Machine-learning estimates, not calculations

compound & system & theory & remark & transition level below conduction band (+1/0) [eV] \\
\hline
monoclinic HfO2 & Cd on Hf's site next to Sr on Hf's site & ML-estimated HSE06 & shallow levels aren't counted & 5.3 \\